Estimates for ideal, clean interfaces

[ML-estimated r²SCAN+rVV10] AuZn(110)/InTe(111) stack: work of separation = 1.17 J/m^2
[ML-estimated r²SCAN+rVV10] YNi2(100)/MgTi2O5(110) stack (remark: this method failed a lab check: work of separation): work of separation = 2.52 J/m^2
[ML-estimated r²SCAN+rVV10] MgB2(10-11)/ZrTe(10-10) stack: work of separation = 0.71 J/m^2
[ML-estimated r²SCAN+rVV10] NbSe2(0001)/Ti(10-10) stack: work of separation = 2.93 J/m^2
[ML-estimated r²SCAN+rVV10] HfB2(11-20)/Al(100) stack: work of separation = 3.31 J/m^2
[ML-estimated r²SCAN+rVV10] TaSb2(10-1)/Cr(100) stack: work of separation = 2.28 J/m^2
[ML-estimated r²SCAN+rVV10] Rb2P3(111)/BaZrN2(001) stack: work of separation = 0.49 J/m^2
[ML-estimated r²SCAN+rVV10] Pt2Ge(10-10)/Ta3B2(100) stack: work of separation = 4.36 J/m^2
[ML-estimated r²SCAN+rVV10] body-centered cubic W(110)/SnSe2(0001) stack (remark: this method failed a lab check: work of separation): work of separation = 3.11 J/m^2
[ML-estimated r²SCAN+rVV10] R-3m PdCoO2(01-12) on P63/mmc MoTe2(0001) (remark: this method failed a lab check: work of separation): work of separation = 0.69 J/m^2
[ML-estimated r²SCAN+rVV10] VRh3(111)/GaP(110) stack (remark: this method failed a lab check: work of separation): work of separation = 2.94 J/m^2
[ML-estimated r²SCAN+rVV10] B6P(10-11)/RbF(100) stack: work of separation = 0.3 J/m^2
[ML-estimated r²SCAN+rVV10] Pm-3m SrMg(100) on R-3m CsICl2(12-32) (remark: this method failed a lab check: work of separation): work of separation = 2.75 J/m^2
[ML-estimated r²SCAN+rVV10] NbAs(001)/TaO2(100) stack: work of separation = 2.71 J/m^2
[ML-estimated r²SCAN+rVV10] ScB12(111)/CaSb2O6(11-20) stack (remark: this method failed a lab check: work of separation): work of separation = 3.74 J/m^2
[ML-estimated r²SCAN+rVV10] Pnma NiGe(011) on I4/mcm BaTe2(112) (remark: this method failed a lab check: work of separation): work of separation = 0.98 J/m^2
[ML-estimated r²SCAN+rVV10] Zr3Si(100)/Cu2ZnSnS4(100) stack (remark: this method failed a lab check: work of separation): work of separation = 3.26 J/m^2
[ML-estimated r²SCAN+rVV10] ZrSe2(0001)/RbLuO2(10-14) stack: work of separation = 0.49 J/m^2
[ML-estimated r²SCAN+rVV10] YGe3(010)/SrSe(100) stack (remark: this method failed a lab check: work of separation): work of separation = 0.68 J/m^2
[ML-estimated r²SCAN+rVV10] Rh(001)/TiO2-terminated BaTiO3(001) (cubic perovskite type) stack (remark: this method failed a lab check: a work of adhesion's change between two substrates): work of separation = 1.87 J/m^2
[ML-estimated r²SCAN+rVV10] HfSi(110)/LiTl(100) stack: work of separation = 1.43 J/m^2
[ML-estimated r²SCAN+rVV10] PaN(100)/hexagonal CdSe(10-10) stack (remark: this method failed a lab check: work of separation): work of separation = 1.22 J/m^2
[ML-estimated r²SCAN+rVV10] Pt3Te4(0001)/GaAs(110) stack (remark: this method failed a lab check: work of separation): work of separation = 0.31 J/m^2
[ML-estimated r²SCAN+rVV10] Pt3Sn(111)/Sr-terminated SrSnO3(010) (orthorhombic perovskite type) stack (remark: this method failed a lab check: a work of adhesion's change between two substrates): work of separation = 1.23 J/m^2
[ML-estimated r²SCAN+rVV10] BaS3(101)/Pr2O2Se(0001) stack: work of separation = 0.8 J/m^2
[ML-estimated r²SCAN+rVV10] P63/mmc Zr(10-10) on Pbam Y4C5(110): work of separation = 2.74 J/m^2
[ML-estimated r²SCAN+rVV10] SrHBr(001)/LiZnP(110) stack: work of separation = 0.23 J/m^2
[ML-estimated r²SCAN+rVV10] Mo(110)/K2SiF6(110) stack (remark: this method failed a lab check: work of separation): work of separation = 0.39 J/m^2
[ML-estimated r²SCAN+rVV10] Fm-3m ThN(100) on Fm-3m LuS(100): work of separation = 2.32 J/m^2
[ML-estimated r²SCAN+rVV10] Pnnm NiSb2(101) on Pnnm PtGe2(110): work of separation = 1.35 J/m^2
[ML-estimated r²SCAN+rVV10] P63/mmc Sc2O2S(0001) on I4/m CsAgO(110): work of separation = 0.39 J/m^2
[ML-estimated r²SCAN+rVV10] I4/mcm Fe2B(211) on Pm-3m CoGa(110): work of separation = 3.68 J/m^2